Approximate values from a learned model (not calculations)

When InZn15Sn16As24Mn8 [P21] is calculated with ML-HSE06, the estimated band gap Eg is 0.09 eV.

We ran ML-HSE06 on Zn2CaWN4 [Pmn2_1] and found that its estimated band gap Eg is 3.76 eV.

When K6MgBr8 [P1] is calculated with ML-HSE06, the estimated band gap Eg is 5.27 eV.

We ran ML-HSE06 on Ba2Cu2O3 [C2/m] and found that its estimated band gap Eg is 3.25 eV.

We ran ML-HSE06 on CdTi2Se4 [Fd-3m] and found that its estimated band gap Eg is 1.13 eV.

When TiWRu4ClSn [P4/mmm] is calculated with ML-HSE06, the estimated band gap Eg is 0.00 eV.

We ran ML-HSE06 on Si7H5BrN2O [P21/c] and found that its estimated band gap Eg is 2.92 eV.

We ran ML-HSE06 on Ca4SeS3 [P2/c] and found that its estimated band gap Eg is 3.25 eV.

We ran ML-HSE06+D3 on ZnSF8 [P2/c] and found that its estimated band gap Eg is 6.98 eV.

When Lu4O2NH5 [P-42m] is calculated with ML-HSE06, the estimated band gap Eg is 3.06 eV.

We ran ML-HSE06 on Ag2SbSe3 [Cmc2_1] and found that its estimated band gap Eg is 0.00 eV.

When TlBa2YS5 [Cmc2_1] is calculated with ML-HSE06, the estimated band gap Eg is 1.75 eV.

We ran ML-HSE06 on GdBrCl [R3m] and found that its estimated band gap Eg is 1.17 eV.

We ran ML-HSE06 on Ba4YAs2 [Ima2] and found that its estimated band gap Eg is 0.00 eV.

When YScH2O2 [I-42d] is calculated with ML-HSE06, the estimated band gap Eg is 4.53 eV.

We ran ML-GW (G0W0 from r2SCAN) on Al3O3(PO4) [R3m] and found that its estimated band gap Eg is 9.00 eV.